None of the values below was calculated or measured; each is a machine-learned estimate of what the named method would yield. Some random noise has been added.

Result for a defect pair of S in an interstitial position and Cr in an interstitial position in α-germanium, ML-estimated DFT-HSE06 level, pairing energy (positive if bound) for neutral defects: 0.93 eV.
The entry for a defect pair of Bi at the O position and Sn at the Zr position in baddeleyite (ZrO$_{2}$) records the ML-estimated DFT-HSE06 association energy (> 0 is attractive) for neutral pair from neutral constituents as 0.7 eV.
The ML-estimated DFT-HSE06 prediction for the E_bind (isolated defects minus complex) for neutral pair from neutral constituents of Nb on Ge's site next to interstitial O in zinc-blende SiGe (F-43m, an ordered alloy) is 1.8 eV.
In the ML-estimated r2SCAN+rVV10 description of Pd (001) deposited over P at an areal density of 6.0 nm^-2 on rutile-type RuO₂ (100) (remark: this method has passed no lab check, and failed one on pairs that react), the interfacial work of separation is 1.9 J/m^2.
With exchange and correlation described by ML-estimated DFT-r2SCAN, the interfacial segregation energy (energy at the preferred interface site, taking the semiconductor interior as zero) for the a-HfSiO₄/Si (001) heterointerface hosting Sn at a site normally held by Si (remark: an idealized interface; a learned potential made the glass) is about -0.1 eV.
Density functional theory with ML-estimated DFT-HSE06 puts the total binding energy (neutral cluster relative to all its separate neutral parts, positive if bound) for the SBe3V complex in diamond-cubic germanium at about 4.2 eV.
Based on ML-estimated DFT-HSE06, the trapping energy (energy released when the neutral cluster binds one more neutral interstitial) for interstitial Pd attached to the vacancy-dopant cluster SeV in Si is estimated at about 3.47 eV.
If ML-estimated DFT-HSE06 is used for a pair made of Bi substituting for O and S substituting for O in tetragonal STO (I4/mcm), the resulting pair binding energy (isolated defects minus complex) for neutral defects is 0.9 eV.
Estimated total binding energy (energy released on assembling the neutral cluster from isolated neutral defects) for a complex of one vacancy and one As and two Bi on adjoining lattice sites in α-Ge (ML-estimated DFT-HSE06): about 4.7 eV.
